According to ML-r2SCAN+rVV10, GdCeH2Br4 (P-6m2) has a hole mass of 19.8 m_e.
According to ML-DFT (r2SCAN), Zn5Pt (C2/m) has a shear modulus of 48.2 GPa.